Calculated results with some random noise added

We ran approximate hybrid DFT (HSE06) on the (H_i + N_O) complex in polar orthorhombic HfO2 (space group #29) and found that its E_bind (energy cost of separating the pair) for neutral defects is 4.59 eV.